crystal  theory  remark  result
In0.75Ga0.25As0.4375P0.5625/ZnxCd1−xSe (x = 0.75) interface, strained to Si0.5Ge0.5 (001)  ML-HSE06+SOC  this method failed a lab check  CBM of Zn0.75Cd0.25Se relative to In0.75Ga0.25As0.4375P0.5625 0.18 eV
AlAs1−xSbx (x = 0.1875)/GaAs1−xPx (x = 0.5) interface, strained to GaAs (001)  ML-HSE06+SOC  this method failed a lab check  CBM of GaAs0.5P0.5 relative to AlAs0.8125Sb0.1875 0.25 eV
InAs0.5Sb0.5/AlAs0.5Sb0.5 on InP(001)  ML-HSE06+SOC  this method failed a lab check  CBM of AlAs0.5Sb0.5 relative to InAs0.5Sb0.5 0.74 eV
In0.75Al0.25As0.8125P0.1875/InxAl1−xAs (x = 0.25) interface, strained to InAs0.75P0.25 (001)  ML-HSE06+SOC  this method failed a lab check  CBM of In0.25Al0.75As relative to In0.75Al0.25As0.8125P0.1875 0.55 eV
AlxGa1−xAs (x = 0.6875)/Al0.875Ga0.125As0.6875Sb0.3125 interface, strained to GaAs0.9375P0.0625 (110)  ML-HSE06+SOC  this method failed a lab check  CBM of Al0.875Ga0.125As0.6875Sb0.3125 relative to Al0.6875Ga0.3125As -0.28 eV
InxGa1−xP (x = 0.3125)/InxAl1−xP (x = 0.625) interface, strained to Ge (110)  ML-HSE06+SOC  this method failed a lab check  CBM of In0.625Al0.375P relative to In0.3125Ga0.6875P -0.02 eV
InAs1−xSbx (x = 0.125)/InxAl1−xP (x = 0.375) interface, strained to Al0.875Ga0.125P0.6875Sb0.3125 (110)  ML-HSE06+SOC  this method failed a lab check  CBM of In0.375Al0.625P relative to InAs0.875Sb0.125 0.74 eV
AlxGa1−xAs (x = 0.1875)/AlxGa1−xAs (x = 0.9375) interface, strained to GaP (001)  ML-HSE06+SOC  this method failed a lab check  CBM of Al0.9375Ga0.0625As relative to Al0.1875Ga0.8125As -0.43 eV
In0.3125Ga0.6875As0.75Sb0.25/GaAs on GaAs(001)  ML-HSE06+SOC  this method failed a lab check  CBM of GaAs relative to In0.3125Ga0.6875As0.75Sb0.25 0.20 eV
In0.125Al0.875As0.5P0.5/Si on In0.375Ga0.625As(001)  ML-HSE06+SOC  this method failed a lab check  CBM of Si relative to In0.125Al0.875As0.5P0.5 -0.59 eV
InAs/Al0.75Ga0.25As0.25Sb0.75 interface, strained to GaSb (110)  ML-HSE06+SOC  this method failed a lab check  CBM of Al0.75Ga0.25As0.25Sb0.75 relative to InAs 1.35 eV
AlxGa1−xAs (x = 0.3125)/AlAs1−xPx (x = 0.4375) interface, strained to InP (001)  ML-HSE06+SOC  this method failed a lab check  CBM of AlAs0.5625P0.4375 relative to Al0.3125Ga0.6875As -0.09 eV
In0.75Ga0.25As0.4375P0.5625/GaAs1−xSbx (x = 0.8125) interface, strained to GaSb (001)  ML-HSE06+SOC  this method failed a lab check  CBM of GaAs0.1875Sb0.8125 relative to In0.75Ga0.25As0.4375P0.5625 0.38 eV
ZnxCd1−xSe (x = 0.4375)/Hg0.125Zn0.125Cd0.3125Mg0.4375Se interface, strained to InP (001)  ML-HSE06+SOC  this method failed a lab check  CBM of Hg0.125Zn0.125Cd0.3125Mg0.4375Se relative to Zn0.4375Cd0.5625Se 0.10 eV
Al0.625Ga0.375P/Al0.9375Ga0.0625As0.75P0.25 on GaAs(001)  ML-HSE06+SOC  this method failed a lab check  CBM of Al0.9375Ga0.0625As0.75P0.25 relative to Al0.625Ga0.375P 0.17 eV
Si1−xGex (x = 0.84375)/Si1−xGex (x = 0.4375) interface, strained to Si0.5Ge0.5 (001)  ML-HSE06+SOC  this method failed a lab check  CBM of Si0.5625Ge0.4375 relative to Si0.15625Ge0.84375 -0.25 eV
CdS0.0625Se0.625Te0.3125/AlAs1−xSbx (x = 0.6875) interface, strained to GaAs (001)  ML-HSE06+SOC  this method failed a lab check  CBM of AlAs0.3125Sb0.6875 relative to CdS0.0625Se0.625Te0.3125 0.63 eV
In0.625Ga0.375As0.875Sb0.125/InxAl1−xAs (x = 0.6875) interface, strained to GaAs (001)  ML-HSE06+SOC  this method failed a lab check  CBM of In0.6875Al0.3125As relative to In0.625Ga0.375As0.875Sb0.125 0.31 eV
In0.8125Ga0.1875As/In0.5Al0.5As0.5Sb0.5 on InP(001)  ML-HSE06+SOC  this method failed a lab check  CBM of In0.5Al0.5As0.5Sb0.5 relative to In0.8125Ga0.1875As 0.94 eV
AlAs1−xPx (x = 0.6875)/InxAl1−xP (x = 0.5) interface, strained to AlAs (001)  ML-HSE06+SOC  this method failed a lab check  CBM of In0.5Al0.5P relative to AlAs0.3125P0.6875 0.32 eV
GaSb/InSb interface, strained to In0.6875Ga0.3125Sb (001)  ML-HSE06+SOC  this method failed a lab check  CBM of InSb relative to GaSb 0.03 eV
GaAs1−xSbx (x = 0.5)/In0.5Al0.5As0.375P0.625 interface, strained to GaAs (001)  ML-HSE06+SOC  this method failed a lab check  CBM of In0.5Al0.5As0.375P0.625 relative to GaAs0.5Sb0.5 0.01 eV
Hg0.375Mg0.625S0.8125Se0.1875/In0.6875Al0.125Ga0.1875As0.5P0.5 interface, strained to GaAs (001)  ML-HSE06+SOC  this method failed a lab check  CBM of In0.6875Al0.125Ga0.1875As0.5P0.5 relative to Hg0.375Mg0.625S0.8125Se0.1875 0.29 eV
In0.125Ga0.875As/AlSb on In0.25Al0.75As(001)  ML-HSE06+SOC  this method failed a lab check  CBM of AlSb relative to In0.125Ga0.875As 0.47 eV